Estimates from a network trained on simulations for materials that may not exist

We ran ML-r2SCAN on PtNiSc$_{2}$C(001) (P4/mmm) and found that its WF is 3.90 eV. We ran ML-r²SCAN+rVV10 with HSE06 band edges on the RuO$_{2}$ (110)/ML WSe$_{2}$ junction (remark: this method failed a lab check) and found that its Φ$_{Bn}$ is 1.63 eV. When the CdTe/HgCdTe (Hg content 62.5%) heterojunction (substrate: CdTe(001)) is calculated with ML-HSE06 + spin-orbit coupling (remark: this method failed a lab check), the band offset CBM(Hg$_{0.625}$Cd$_{0.375}$Te) − CBM(CdTe) is -0.76 eV. We ran ML-r2SCAN on Si(SO4)2 (R-3) and found that its electron band mass is 0.60 m0. We ran ML-r2SCAN on Ga$_{2}$La$_{6}$N(311) (C2/m) and found that its surface energy per unit area is 0.79 J/m². When the β-Ga$_{2}$O$_{3}$/β-(Al$_{0.625}$Ga$_{0.375}$)$_{2}$O$_{3}$ heterojunction (substrate: β-AlIn$_{0.5}$Ga$_{0.5}$O$_{3}$(010)) is calculated with an ML model of a dielectric-dependent hybrid + spin-orbit coupling (remark: this method failed a lab check), the band offset CBM(β-Al$_{1.25}$Ga$_{0.75}$O$_{3}$) − CBM(β-Ga$_{2}$O$_{3}$) is 1.23 eV. We ran ML-r2SCAN on MoBa$_{2}$O$_{5}$(201) (Pnma) and found that its surface energy per unit area is 0.54 J/m². We ran ML-r2SCAN on Rh$_{5}$Pd$_{10}$Ag$_{2}$Ti$_{12}$Ta (Cmmm) and found that its predicted energy gap is 0.00 eV. We ran ML-r2SCAN on ThY$_{2}$Si$_{3}$ (Cmmm) (remark: without LO-TO splitting) and found that its highest Γ-point phonon frequency is 350 cm-1. When Si$_{0.53}$Al$_{0.24}$Li$_{0.14}$B$_{0.09}$O$_{x}$ glass is calculated with ML-r²SCAN+rVV10 (remark: a learned potential made the glass), the formation energy E$_{f}$ is -2.93 eV per atom. We ran ML-r²SCAN+rVV10 with HSE06 band edges on Ca$_{3}$PN (110) (Pm$\bar{3}$m) contacted by Mn$_{3}$Ga (001) (I4/mmm) (remark: this method failed a lab check) and found that its Φ$_{Bn}$ is 1.36 eV. We ran ML-r²SCAN+rVV10 with HSE06 band edges on SrSe (100) (Fm$\bar{3}$m) deposited on MgH$_{2}$ (110) (P4$_{2}$/mnm) and found that its band offset VBM(SrSe) − VBM(MgH$_{2}$) is 1.60 eV. When I-42m Ag2ZnSnS4(001) on I-42d SiO2(110) is calculated with ML-r²SCAN+rVV10 (remark: this method failed a lab check), the work per unit area to separate the interface into two free surfaces is 0.97 J/m². We ran ML-r2SCAN on Ni$_{16}$FeCa$_{2}$ (R3m) and found that its heat of formation is -0.05 eV per atom. When the $\mathrm{N_{O}}$ defect in ErOSeH (P$\bar{3}$) is calculated with ML-HSE06 (remark: further charges may be stable; 4f levels left out), the ε(1+/0) − E$_{v}$ is 0.66 eV. When AgIrNd$_{2}$ (Fm$\bar{3}$m) is calculated with ML-r2SCAN, the bulk resistivity at room temperature is 24.0 micro-ohm cm.